# A fitted model's guesses for known or invented materials (not first-principles results)

Crystal & Functional & Remark & Work of separation [J/m²] \\
\hline
cubic BN (100)/triclinic HfZrO4 (110) [baddeleyite (110)] & ML-r2SCAN+rVV10 & this method failed a lab check & 2.86 \\
cubic LaMg (100)/cubic MgAg (110) & ML-r2SCAN+rVV10 & this method failed a lab check & 1.72 \\
α-Al (100)/perovskite SrBiO3 (010) & ML-r2SCAN+rVV10 & this method failed a lab check & 3.39 \\
Fm-3m NiSi2(110) on F-43m TiNiSn(100) & ML-r2SCAN+rVV10 & this method failed a lab check & 2.68 \\
P4/nmm LaOCl(001) on R-3m NaYS2(0001), fit 3 & ML-r2SCAN+rVV10 & this method failed a lab check & 0.28 \\
cubic SrPd2 (111)/hexagonal NbAu2 (10-10) & ML-r2SCAN+rVV10 & this method failed a lab check & 3.04 \\
cubic VH2 (111)/cubic Si (100) & ML-r2SCAN+rVV10 & this method failed a lab check & 1.75 \\
orthorhombic CaSc2O4 (001)/tetragonal Fe2B (001) & ML-r2SCAN+rVV10 & this method failed a lab check & 1.98 \\
hexagonal Ti2AlC (0001)/trigonal SiO2 (01-11), coincidence cell 2 & ML-r2SCAN+rVV10 & this method failed a lab check & 3.10 \\
cubic TiN (100)/cubic InP (110) & ML-r2SCAN+rVV10 & this method failed a lab check & 0.80 \\
β-Mg2Si (110)/rhombohedral Cs2O (0001) & ML-r2SCAN+rVV10 & this method failed a lab check & 0.31 \\
cubic TmAu (110)/pyrite-type PdSb2 (100) & ML-r2SCAN+rVV10 & this method failed a lab check & 1.91 \\